Estimates, from a fitted model

For each compound: ML-estimated band gap [electron volts]; ML-estimated formation energy [eV atom⁻¹]; ML-estimated total thermal conductivity [W/(cm K)]; ML-estimated Debye temperature [kelvin]; ML-estimated highest phonon frequency [cm^-1]
B11.9As0.1Se | 2.84, -0.21, 0.33, 1038, 1100
S4O7 | 3.76, -1.1, 0.034, 198, 1300
SiS1.62Se0.38 | 2.97, -0.8, 0.049, 205, 590
Mg6Zn2GeS4Br12 | 3.44, -1.4, 0.010, 200, 420
Na1.75Ag0.25CdGe2Se6 | 2.23, -0.65, 0.0067, 176, 320
Rb2LiPrCl6 | 6.78, -2.4, 0.0067, 200, 270
Bi6W0.98Pt0.02O12 | 2.82, -1.4, 0.010, 236, 790
RbMn2BCl2O3 | 4.93, -2.2, 0.019, 250, 1200